Estimates for ideal, clean interfaces

{"formula": "P6₃/mcm Hf₅Ge₃(0001)/R3̄m RbErO₂(101̄4) interface", "xc": "ML-predicted r2SCAN+rVV10", "remark": "this method failed a lab check: work of separation", "work of separation [J/m2]": 1.62}
{"formula": "P6₃/mmc Mg(101̄0)/P6₃/mcm Zr₅Si₃(0001) interface", "xc": "ML-predicted r2SCAN+rVV10", "work of separation [J/m2]": 2.04}
{"formula": "Pmmn Ag₃Sn(100)/I4/m CsAgO(100) interface", "xc": "ML-predicted r2SCAN+rVV10", "remark": "this method failed a lab check: work of separation", "work of separation [J/m2]": 0.59}
{"formula": "C2/m Nb₂Se(100)/P6̄m2 MoC(101̄0) interface", "xc": "ML-predicted r2SCAN+rVV10", "work of separation [J/m2]": 2.81}